Estimates for ideal, clean interfaces

I-42d SiO2 (001)/Fm-3m HoN (100) junction
functional: estimated r2SCAN+rVV10
ideal work of separation: 2.81 J m-2